Surrogate-model predictions

Q: What does surrogate HSE06 give for the Nb-on-Hf substitution adjacent to substitutional W on the Hf site in monoclinic HfO2 (remark: shallow levels aren't counted)?
A: The transition level below conduction band (+2/+1) is 2.39 eV.

Task: estimate the ML-estimated HSE06 result for the first-neighbour pair formed by H at an interstitial site and Co at an interstitial site in zinc-blende SiGe (space group F-43m) (an ordered alloy) (remark: shallow levels aren't counted).
Answer: energy of the +2/0 transition below the conduction band bottom 1.07 eV

Q: What does surrogate HSE06 give for a single Sn atom replacing Al in the first coordination shell of substitutional Zn on the Al site in wurtzite AlN (remark: shallow levels aren't counted)?
A: The +1/0 thermodynamic level below the CBM is 5.19 eV.

Task: estimate the surrogate HSE06 result for a single Re atom replacing Ga immediately neighbouring substitutional Ge on the Ga site in zinc-blende GaP (remark: shallow levels aren't counted).
Answer: energy of the +1/0 transition below the conduction band bottom 0.69 eV

Q: What does estimated HSE06 give for Ni substituting for Ga paired with a V_Ga vacancy in zinc-blende GaAs (remark: shallow levels aren't counted)?
A: The energy of the -1/-2 transition below the conduction band bottom is 0.86 eV.

Q: What does ML-HSE06 give for a nearest-neighbor pair of an extra, interstitial Na atom and Pt at a C site in diamond (remark: shallow levels aren't counted)?
A: The transition level below conduction band (+2/+1) is 5.13 eV.

Task: estimate the estimated HSE06 result for N on O's site next to Re on Si's site in α-quartz SiO2 (space group P3221) (remark: shallow levels aren't counted).
Answer: charge transition level (-1/-2) below the conduction band minimum 0.26 eV

Task: estimate the ML-estimated HSE06 result for a nearest-neighbor pair of a Zr_i interstitial and strontium substituting for zirconium in HfZrO4 (space group Pc) (an ordered alloy) (remark: shallow levels aren't counted).
Answer: transition level below conduction band (-1/-2) 0.85 eV

Q: What does ML-predicted HSE06 give for one Li atom in place of a host Al atom paired with substitutional Ti on the Al site at nearest-neighbour distance in α-Al2O3 (remark: shallow levels aren't counted)?
A: The depth of the +1/0 level below the CBM is 7.29 eV.

Task: estimate the estimated HSE06 result for Ge on the Cd site next to Ti on the Cd site in zinc-blende CdTe (remark: shallow levels aren't counted).
Answer: charge transition level (+4/+3) below the conduction band minimum 1.26 eV

Task: estimate the ML-HSE06 result for Be on the Zr site paired with Y replacing a Zr atom in monoclinic ZrO2 (space group P21/c) (remark: shallow levels aren't counted).
Answer: +1/0 level below the conduction band minimum 4.5 eV

Task: estimate the ML-estimated HSE06 result for the Sn_Si-Ti_Si pair in beta-Si3N4 (remark: shallow levels aren't counted).
Answer: 0/-1 transition level relative to the CBM (downward) 2.21 eV

Q: What does ML-HSE06 give for nitrogen at an oxygen site paired with substitutional antimony on the silicon sublattice in ZrSiO4 (space group I41/amd) (remark: shallow levels aren't counted)?
A: The transition level below conduction band (+2/+1) is 5.35 eV.

Task: estimate the ML-HSE06 result for Ga on N's site next to interstitial F in wurtzite GaN (remark: shallow levels aren't counted).
Answer: CBM-referenced depth of ε(0/-1) 0.85 eV